Estimates from a network trained on simulations for real and hypothetical materials

cation-ordered rock-salt Li3NbO4, Nb on the Li site | ML-r2SCAN with HSE06 band edges (remark: further charges may be stable) | trap level Et − Ev (0/1-) 4.44 eV
Ba2InO6Sb in #225, Si-for-Sb substitution | ML-r2SCAN with HSE06 band edges (remark: further charges may be stable) | trap level Et − Ev (0/1-) 1.32 eV
O2SSeSr2Zn2 in #156, Y-for-Sr substitution | ML-r2SCAN with HSE06 band edges (remark: further charges may be stable) | trap level Et − Ev (0/1-) 3.26 eV
AlInSb2 in #160, Sn-for-Sb substitution | ML-DFT-HSE06 (remark: further charges may be stable) | trap level Et − Ev (0/1-) 0.08 eV
AsBi2S2 in #12, Sc-for-S substitution | ML-DFT-HSE06 (remark: further charges may be stable) | trap level Et − Ev (0/1-) 0.41 eV
MoO3 in #11, N-for-O substitution | ML-DFT-HSE06 (remark: further charges may be stable) | trap level Et − Ev (0/1-) 2.03 eV
O7Si2Y2 in #14, N-for-O substitution | ML-DFT-HSE06 (remark: further charges may be stable) | trap level Et − Ev (0/1-) 2.73 eV
BaGe2O5 in #64, Ga-for-Ge substitution | ML-DFT-HSE06 (remark: further charges may be stable) | trap level Et − Ev (0/1-) 0.98 eV
Cd5S4Se in #119, Rh-for-Cd substitution | ML-DFT-HSE06 (remark: further charges may be stable) | trap level Et − Ev (0/1-) 1.93 eV
In(TeO4)(OH) in P-1, N on Te's site | ML-r2SCAN with HSE06 band edges (remark: further charges may be stable) | trap level Et − Ev (0/1-) 2.15 eV
Mg3S2Se in #71, Sb-for-Se substitution | ML-DFT-HSE06 (remark: further charges may be stable) | trap level Et − Ev (0/1-) 1.43 eV
BeCu2Se4Sn in #82, Sb-for-Sn substitution | ML-DFT-HSE06 (remark: further charges may be stable) | trap level Et − Ev (0/1-) 1.09 eV
Cd3Mg6S5Se8Sn2 in #2, Pt-for-Se substitution | ML-DD-RSH-CAM (remark: further charges may be stable) | trap level Et − Ev (0/1-) 2.45 eV
Be3Te4Zn in #215, Ti-for-Zn substitution | ML-DFT-HSE06 (remark: further charges may be stable) | trap level Et − Ev (0/1-) 2.29 eV
InNbO4 in #63, Nb interstitial | ML-DFT-HSE06 (remark: further charges may be stable) | trap level Et − Ev (0/1-) 4.63 eV
Hf2ZrO6 in Pca21, interstitial O | ML-r2SCAN with HSE06 band edges (remark: further charges may be stable) | trap level Et − Ev (0/1-) 2.12 eV
C6O3N6 in P21/c, interstitial O | ML-r2SCAN with HSE06 band edges (remark: further charges may be stable) | trap level Et − Ev (0/1-) 3.12 eV
AgInMg2Te4 in #121, Co-for-Mg substitution | ML-r2SCAN+rVV10 with HSE06 band edges (remark: further charges may be stable) | trap level Et − Ev (0/1-) 1.70 eV
BaO3Sn2 in #15, Sb-for-Sn substitution | ML-r2SCAN with HSE06 band edges (remark: further charges may be stable) | trap level Et − Ev (0/1-) 1.46 eV
HgMg3S4 in #215, Hg on the S site | ML-r2SCAN with HSE06 band edges (remark: further charges may be stable) | trap level Et − Ev (0/1-) 3.03 eV
CaSc2O4 in Pna21, Ca on Sc's site | ML-r2SCAN with HSE06 band edges (remark: further charges may be stable) | trap level Et − Ev (0/1-) 0.93 eV
BeCu2S4Si in #121, Ge-for-S substitution | ML-DD-RSH-CAM (remark: further charges may be stable) | trap level Et − Ev (0/1-) 1.83 eV
BeN2Sr in #64, Be on the N site | ML-r2SCAN with HSE06 band edges (remark: further charges may be stable) | trap level Et − Ev (0/1-) 1.72 eV
ClNa3O6Zr2 in #8, Zr on the Cl site | ML-r2SCAN with HSE06 band edges (remark: further charges may be stable) | trap level Et − Ev (0/1-) 4.10 eV